Estimates, from a fitted model

Columns: ML-estimated volume per atom [Å³]; ML-estimated enthalpy of formation from the elements [eV per atom]; ML-estimated shear modulus [GPa]; ML-estimated Debye temperature [K]
Rb18La4Br12O9, 31 -2.21 11.0 169
Na2CuBiF7, 13.6 -2.49 22.0 314
NaAl3As2Se2, 24 -0.89 21.3 274
Tl2Zn3Se4O12, 16.1 -1.19 16.0 234
C6Cl3.85O2F0.15, 16.7 -0.27 5.2 208
Rb9Cd2FeSb4S17, 29 -0.92 10.1 178
KPr(CO3)2 [C2/c], 13.2 -2.39 27.3 370
TmRuO4, 11.7 -2.34 78 444
K5Y9Cl8O20, 18.0 -2.62 22.4 315
Tl3SbPbIBr13, 36 -0.66 5.2 100.0
Ba14In4Cd2N7, 30 -0.60 17.0 172
Cs2PdO2, 22 -1.20 20.2 204
Mn4P2I3, 25 -0.59 15.9 180
Ge2Ru, 15.3 -0.27 92 444
Yb3Ni6Sn5, 18.3 -0.52 34.0 235
YAgW2O8, 12.8 -2.39 39.3 312